# Predictions of a model fitted to DFT for materials that may not exist (not calculations)

Within ML-r²SCAN+rVV10, the Os(0001)/C40-structured NbSi2(0001) interface (remark: this method failed a lab check) is found to have an ideal work of separation of 5.35 J m⁻².
the Ni(001)/rock salt-structured TaC(110) interface was studied in ML-r²SCAN+rVV10 (remark: this method failed a lab check), where its ideal work of separation equals 4.75 J m⁻².
Within ML-r²SCAN+rVV10, the Zr(0001)/scheelite-structured LiYF4(101) interface (remark: this method failed a lab check) is found to have an ideal work of separation of 0.92 J m⁻².
the RuAl(110)/ThH2-structured Pt2Si(100) interface was studied in ML-r²SCAN+rVV10 (remark: this method failed a lab check), where its ideal work of separation equals 3.73 J m⁻².
Within ML-r²SCAN+rVV10, Rh(111) on CaZrO3(001) (orthorhombic perovskite structure) (remark: this method failed a lab check) is found to have an ideal work of separation of 1.54 J m⁻².
the Nb(110)/In2O3(01−12) (corundum type) interface was studied in ML-r²SCAN+rVV10 (remark: this method failed a lab check), where its ideal work of separation equals 3.37 J m⁻².
the Ca(111)/orthorhombic perovskite-structured SrHfO3(001) interface was studied in ML-r²SCAN+rVV10 (remark: this method failed a lab check), where its ideal work of separation equals 1.25 J m⁻².
Cu(111) on Zr-ended ZrB2(0001) (aluminium diboride structure) was studied in ML-r²SCAN+rVV10 (remark: this method failed a lab check), where its ideal work of separation equals 4.09 J m⁻².
the Tl(0001)/molybdenum disilicide-structured WSi2(101) interface was studied in ML-r²SCAN+rVV10 (remark: this method failed a lab check), where its ideal work of separation equals 1.41 J m⁻².
Within ML-r²SCAN+rVV10, the Sr(001)/orthorhombic perovskite-structured LaScO3(010) interface (remark: this method failed a lab check) is found to have an ideal work of separation of 1.81 J m⁻².
Within ML-r²SCAN+rVV10, Au(001) on Ca-ended CaSnO3(010) (orthorhombic perovskite structure) (remark: this method failed a lab check) is found to have an ideal work of separation of 0.85 J m⁻².
Within ML-r²SCAN+rVV10, Pt3Sn(111) on Sr-ended SrHfO3(101) (orthorhombic perovskite structure) (remark: this method failed a lab check) is found to have an ideal work of separation of 1.21 J m⁻².
the CuAu(101)/rock salt-structured LiF(001) interface was studied in ML-r²SCAN+rVV10 (remark: this method failed a lab check), where its ideal work of separation equals 0.38 J m⁻².
the AgMg(110)/bismite-structured Bi2O3(010) interface was studied in ML-r²SCAN+rVV10 (remark: this method failed a lab check), where its ideal work of separation equals 0.90 J m⁻².
the Na(110)/rock salt-structured NaCl(110) interface was studied in ML-r²SCAN+rVV10 (remark: this method failed a lab check), where its ideal work of separation equals 0.30 J m⁻².
the Pb(001)/BaO-terminated cubic perovskite-structured BaZrO3(001) interface was studied in ML-r²SCAN+rVV10 (remark: this method failed a lab check), where its ideal work of separation equals 0.44 J m⁻².